Surrogate-model predictions

The complex formed by a N atom occupying an O lattice site and a Sn atom occupying an Al lattice site in alpha-Al2O3 was studied in surrogate HSE06 (remark: shallow levels aren't counted), where its transition level below conduction band (0/-2) equals 1.47 eV.

The complex formed by a S atom occupying an O lattice site and an Y atom occupying a Hf lattice site in m-HfO2 was studied in estimated HSE06 (remark: shallow levels aren't counted), where its transition level below conduction band (-1/-2) equals 0.02 eV.

Within surrogate HSE06, the complex formed by a Be atom occupying an Y lattice site and a Ta atom occupying an Y lattice site in cubic Y2O3 [No. 206] (remark: shallow levels aren't counted) is found to have a transition level below conduction band (0/-1) of 0.64 eV.

Within ML-estimated HSE06, the complex formed by a Lu atom occupying a Si lattice site and a Si-on-N antisite defect in beta-Si3N4 (remark: shallow levels aren't counted) is found to have a transition level below conduction band (0/-2) of 1.84 eV.

The complex formed by a Be atom occupying a Ce lattice site and a W atom occupying a Ce lattice site in fluorite CeO2 was studied in ML-HSE06 (remark: shallow levels aren't counted), where its transition level below conduction band (0/-1) equals 0.51 eV.

Within estimated HSE06, the complex formed by a Sn atom occupying a Ga lattice site and the Fe interstitial in β-Ga2O3 [No. 12] (remark: shallow levels aren't counted) is found to have a transition level below conduction band (+3/+2) of 2.49 eV.

Within surrogate HSE06, the complex formed by a F atom occupying a C lattice site and a Ge atom occupying a C lattice site in 4H-SiC (remark: shallow levels aren't counted) is found to have a transition level below conduction band (0/-1) of 0.2 eV.

Within ML-HSE06, the complex formed by a Ca atom occupying an Al lattice site and a Nb atom occupying an Al lattice site in rhombohedral LaAlO3 (remark: shallow levels aren't counted) is found to have a transition level below conduction band (0/-1) of 0.76 eV.

Within surrogate HSE06, the complex formed by substitutional P and the Li interstitial in α-Ge (remark: shallow levels aren't counted) is found to have a transition level below conduction band (+2/0) of 0.2 eV.

The complex formed by a Na atom occupying a Cu lattice site and a Ta atom occupying a Cu lattice site in cuprite (Cu2O) was studied in ML-estimated HSE06 (remark: shallow levels aren't counted), where its transition level below conduction band (+2/+1) equals 0.73 eV.

Within surrogate HSE06, the complex formed by a P atom occupying a N lattice site and the C interstitial in wurtzite GaN (remark: shallow levels aren't counted) is found to have a transition level below conduction band (+3/+2) of 2.95 eV.

Mn on In's site next to interstitial Na in bixbyite In2O3 [Ia-3] was studied in ML-HSE06 (remark: shallow levels aren't counted), where its transition level below conduction band (+2/+1) equals 1.56 eV.